Surrogate-model predictions

compound, space group, case, functional, remark, result
4H-SiC, -, Mg replacing a C atom paired with interstitial N, surrogate HSE06, -, binding energy for E_F pinned at the conduction band's bottom -0.52 eV
alpha-Al2O3, R-3c, single Na atom replacing Al with substitutional Si on the Al site as its nearest neighbour, ML-HSE06, shallow levels aren't counted, thermodynamic 0/-1 level above the valence band 1.17 eV
monoclinic HfO2, -, K on Hf's site next to Ti on Hf's site, ML-predicted HSE06, shallow levels aren't counted, -3/-4 thermodynamic level (from VBM) 4.75 eV